| crystal | symmetry | system | functional | remark | result |
|---|---|---|---|---|---|
| Zr₄FeNiAs₂ | Pm | - | ML-r2SCAN meta-GGA | without LO-TO splitting | highest Γ-point phonon frequency 283 cm⁻¹ |
| MgRh2As4 | Fd-3m | - | ML-r2SCAN meta-GGA | without LO-TO splitting | highest Γ-point phonon frequency 292 cm⁻¹ |
| WRu3Si2 | P-3m1 | neutral Si vacancy, Si-rich | ML-r2SCAN meta-GGA | - | E_form 1.7 eV |
| largely disordered Zn on top of HfO₂ | - | - | ML-r2SCAN meta-GGA | a learned potential made the glass; this method failed a lab check | effective work function 3.9 eV |